Surrogate-model predictions

ML-DFT (r2SCAN) predicts that tetragonal Sr3Zn [P4/mmm, #123] has a 12 component of the elastic stiffness tensor in Voigt notation of 7 GPa.